Estimated by a model fitted to DFT

CoGe₂(201) (Cmce) grown on YTaO₄(001) (P2/c) was studied in ML-estimated r2SCAN+rVV10 (remark: this method failed a lab check: work of separation), where its work of separation equals 0.61 J/m².